Ca12PdV7O32 (201) surface (P1) by ML-r2SCAN → VBM depth below vacuum 5.84 eV
amorphous Sb36Ge10Se49Te5 by ML-r²SCAN+rVV10 (remark: a learned potential made the glass) → elastic modulus (E) 20.1 GPa
MgAg on a H-terminated diamond (100) substrate by ML-r²SCAN with HSE06 band edges (remark: this method failed a lab check) → Schottky barrier height for electrons 4.61 eV
WSi2 (101) [I4/mmm]/BaZrO3 (100) [Pm-3m] by ML-r²SCAN+rVV10 with HSE06 band edges (remark: this method failed a lab check) → Schottky barrier height for electrons 1.28 eV
KLi6Ti2TlTe8 (102) surface (P-4) by ML-r²SCAN+rVV10 → surface energy 0.32 J/m2
CaNi3F8 (R-3m) by ML-HSE06 → estimated energy band gap 6.15 eV
HfGe2 (11-20) surface (P6222) by ML-PBEsol → vacuum work function 4.12 eV
Ba2GeSe4 (P21/m), native Se interstitial by ML-HSE06 (remark: further charges may be stable) → E(0/+) - E_VBM 0.38 eV
Cs2CuNbS4 (Imm2) by ML-r²SCAN and r²SCAN+rVV10 → high-frequency dielectric constant ε∞ 4.08
GaNS (P21/c) by ML-r²SCAN+rVV10 → me* 0.71 m_e
Ba2OI2 (Ibam) by ML-r²SCAN+rVV10 → formation enthalpy -2.52 eV atom⁻¹
Zr-Hf-O-N glass (cation ratio Zr:Hf = 72:28, N/(N+O) = 0.4) by ML-r²SCAN with HSE06's shift (remark: a learned potential made the glass; this method failed a lab check) → estimated optical band gap Eg from the Tauc plot 3.20 eV